{"compound": "Rb5NdO4", "space_group": "Pmmn", "system": "(001) surface plane", "method": "ML-r2SCAN", "height of occupied surface states above the valence-band maximum (VBM) [eV]": 0.16}
{"compound": "CsAgZrSeS2", "space_group": "P21/m", "method": "ML-r2SCAN", "estimated Eg (direct) [eV]": 0.8}
{"compound": "Ca10Al2In3Ga5S25", "space_group": "C2/c", "system": "T/K = 300", "method": "ML-r²SCAN+rVV10", "κL along c [W m-1 K-1]": 1.2}
{"compound": "La2Pt2Ge", "space_group": "Fdd2", "method": "ML-r2SCAN", "ρ0 × λ [×10⁻¹⁶ Ω m²]": 61}